# Machine-learning estimates for known or invented materials (not simulated directly)

## orthorhombic Sr3Ca2O7(010) in Cmcm
ML-r2SCAN meta-GGA results
surface energy: 0.59 J/m²

## Ca3CdO4 in I4/mmm, (001) surface
ML-r2SCAN meta-GGA results
surface energy: 0.79 J/m²

## trigonal Zr5Sc5Nb8P4N9(11-21) in P312
ML-DFT (PBEsol) results
surface energy: 2.10 J/m²

## Ni2MnGe in P4/mmm, (001) surface
ML-DFT (PBEsol) results
surface energy: 2.02 J/m²

## TiMg16Sn15As24N8 in P1, (100) surface
ML-r2SCAN meta-GGA results
surface energy: 0.80 J/m²

## Y2ZnSe4 spinel(310)
ML-r2SCAN meta-GGA results
surface energy: 0.60 J/m²

## orthorhombic Mo20Os7Au3(001) in Amm2
ML-r2SCAN meta-GGA results
surface energy: 1.69 J/m²

## monoclinic BSbTe(110) in P2_1/c
ML-r2SCAN meta-GGA results
surface energy: 0.17 J/m²

## Pt3Al2Ge in P-3m1, (10-12) surface
ML-r2SCAN meta-GGA results
surface energy: 0.93 J/m²

## W2Tc in Pbam, (041) surface
ML-r2SCAN+rVV10 results
surface energy: 3.64 J/m²

## rhombohedral AgInO2 (silver indium oxide) in R-3m, (10-11) face
ML-r2SCAN meta-GGA results
surface energy: 1.12 J/m²

## triclinic GeSb4MnO7(GaO3)2(-111) in P1
ML-r2SCAN meta-GGA results
surface energy: 0.56 J/m²